Estimates, from a fitted model

# ML-estimated band gap [electron-volts]; ML-estimated Debye temperature [K]; ML-estimated enthalpy of formation [eV/atom]
Cs2P2 = 1.3 140 -0.55
GaN0.97As0.03 (P6_3mc) = 3.0 620 -0.70
CaKF3 = 10.9 420 -3.74
Cs3.4K0.6SrSn3Se9 = 2.1 140 -1.10
Cs19Zr0.8Zn7H19C3.2S19N4 = 3.1 170 -0.84
K2Hg2PdBr8 = 2.2 120 -1.01
SeI = 1.7 120 0.02
Zr5.4Hf0.6Ag7F31 = 5.2 230 -3.09
Li2Ni3.96Co0.04P4O15 = 4.7 610 -2.20
La3LiSnSe7 = 1.9 220 -1.75
V0.9In0.1S2 (P2_1/c) = 0.43 300 -0.90
Li2HgSi2O6 = 4.4 420 -2.45
NaSnSb = 0.38 190 -0.29
Ba2LaInS5 (Cmc2_1) = 3.0 250 -2.00
Rb1.99K0.01HBrO = 4.7 160 -1.63
Zn6O5Cl2 = 3.6 320 -1.71
La2CuNiO5 = 1.7 380 -2.56
Ge0.95Sn0.05AsS = 1.8 230 -0.27
CsHgSbO3 = 2.9 150 -1.28
Na2Fe0.02Se2Pb0.98O6 = 3.8 270 -1.36
NaLaTe2 (R-3m) = 2.3 180 -1.57
Sr0.25Zn0.75O = 3.4 400 -2.09
Cs4FeO3 = 1.9 150 -1.46
Eu3Si2Ag2Se8 = 2.2 190 -1.23
Rb6Ba3Te2Ge3Se18 = 1.9 160 -1.03
Ca4Mg2CrN6 = 1.9 520 -1.01
Ge0.79Sn0.21Bi2Te4 = 0.21 150 -0.23
GeSb = 0.63 220 -0.02
CsAsS3 = 2.5 150 -0.66
Tl2Mn2S7 = 1.6 210 -0.49
Cd2BiInTe5 = 0.9 160 -0.36
GdAsYO4Br = 3.5 310 -2.88